# Values estimated by a neural network for possibly hypothetical materials (not first-principles results)

ML-r2SCAN and r2SCAN+rVV10 predicts that monoclinic C15H21BrO (space group P21) has an optical dielectric constant of 2.67.

ML-HSE06 gives trigonal AgNiRuF6 (space group P-31c) an optical dielectric constant of 2.59.

ML-HSE06 gives tetragonal Ba24TiV7O40 (space group I-4m2) an optical dielectric constant of 3.89.

ML-HSE06 predicts that CaZnSnF6 (space group P312) has an optical dielectric constant of 2.54.

ML-HSE06 predicts that monoclinic Cs2LiVF6 (space group C2/m) has an optical dielectric constant of 2.26.

ML-r²SCAN predicts that LaAgHfO4 (space group P4/nmm) has an electronic contribution to the dielectric constant from r2SCAN of 4.65.

ML-HSE06 predicts that NiV3O8 (space group C2) has an optical dielectric constant of 3.72.

ML-HSE06 predicts that Ga8Sn3PbO16F8 (space group Pnma) has an optical dielectric constant of 3.31.